- nickel in Fm-3m, dilute Sc solute: ML-r²SCAN solution energy relative to the elemental solute -0.78 eV
- Sr2WO4S in Pbcm, (110) face: ML-r²SCAN ionization energy 5.07 eV